Estimated by a model fitted to DFT

| Formula | Functional | Remark | Result |
|---|---|---|---|
| β-Ta2N (0001)/rhombohedral AgScO2 (0001) stack | estimated r²SCAN+rVV10 | this method failed a lab check: work of separation | work of separation (WoS) 2.58 J m-2 |
| cubic ZrRu (100)/rhombohedral BaNiF6 (10-10) stack | estimated r²SCAN+rVV10 | this method failed a lab check: work of separation | work of separation (WoS) 5.78 J m-2 |
| Fm-3m Au(100) on R-3m Ba3V2O8(0001) | estimated r²SCAN+rVV10 | this method failed a lab check: work of separation | work of separation (WoS) 0.46 J m-2 |
| CoAl (110) on a Sr-terminated SrZrO3 (010) substrate | estimated r²SCAN+rVV10 | this method failed a lab check: a work of adhesion's change between two substrates | interfacial cleavage energy 0.96 J m-2 |
| orthorhombic CaSO4 (010)/rhombohedral RbHoO2 (0001) stack | estimated r²SCAN+rVV10 | - | work of separation (WoS) 0.19 J m-2 |
| Pm-3m NiAl(110) on P63/mmc MnTe(0001) | estimated r²SCAN+rVV10 | this method failed a lab check: work of separation | work of separation (WoS) 0.98 J m-2 |
| tetragonal TaAs (001)/orthorhombic antiperovskite Sr3SiO (100) stack | estimated r²SCAN+rVV10 | this method failed a lab check: work of separation | work of separation (WoS) 1.52 J m-2 |
| B2 PrMg (100)/cubic HfW2 (100) stack | estimated r²SCAN+rVV10 | - | work of separation (WoS) 3.57 J m-2 |
| trigonal MgI2 (01-11)/cubic Ge (100) stack | estimated r²SCAN+rVV10 | - | work of separation (WoS) 0.47 J m-2 |
| P42/mnm IrO2(100) on Pm-3m KTaO3(110) | estimated r²SCAN+rVV10 | this method failed a lab check: work of separation | work of separation (WoS) 2.1 J m-2 |
| trigonal AlPO4 (10-10)/rhombohedral ScBO3 (10-11) stack | estimated r²SCAN+rVV10 | - | work of separation (WoS) 1.65 J m-2 |
| tetragonal BaZrN2 (001)/cubic GaP (110) stack | estimated r²SCAN+rVV10 | - | work of separation (WoS) 0.61 J m-2 |